Neural-network predictions

ML-r²SCAN run on amorphous Si58La31Zr11 oxide (remark: a learned potential made the glass) finished: static relative permittivity εr = 11.4